README: all listed values are machine-learned estimates of what the stated method would give and should not be cited as calculations or measurements. Some random noise has been added.

The ML-estimated HSE06 number for the pairwise binding energy of the Pd_Ga substitutional defect next to O at a site normally held by N in GaN (remark: all defects neutral) is 1.70 eV.
As for the nearest-neighbour pair of the vanadium-on-Si substitution and S substituting for Si in Si (Fd-3m), the pair stabilization energy (energy saved by combining two neutral defects into a neutral complex) with ML-estimated HSE06 comes out at 1.8 eV.
Evaluating the neutral-state binding energy for Mn at an interstitial site paired with Cl at a site normally held by O at nearest-neighbour distance in θ-Al2O3 with ML-estimated HSE06 gives -0.78 eV.
The ML-estimated r2SCAN work of separation (relaxed, with the impurity staying on whichever surface gives the lower energy) for Bi(0001) deposited over S at 2.6 atoms per nm² on W-ended WC(0001) (tungsten carbide structure) (remark: not checked against measurements) is 1.1 J/m².
